Approximate values from a learned model for materials that may not exist (not first-principles results).

formula, space group, system, theory, lattice thermal conductivity (kL) [W m-1 K-1]
Sc3Co3Sb4, I-43d, at 300 K, ML-r²SCAN, 2.37